Learned estimates of DFT results for materials that may not exist.

Within ML-r2SCAN, a stack with a mixed oxide of technetium (75%) and lead (25%) between amorphous SiO$_{2}$ and amorphous HfO$_{2}$ (remark: a learned potential made the glass; this method failed a lab check; the HfO2 is largely crystalline) is found to have a threshold voltage shift ΔV$_{th}$ of -0.436 V.
Within ML-r²SCAN+rVV10 with HSE06 band edges, I-42d ZnCN$_{2}$(110)/Fm-3m K$_{2}$Pt(110), fit 2 is found to have a band offset VBM(ZnCN$_{2}$) − VBM(K$_{2}$Pt) of -1.64 eV.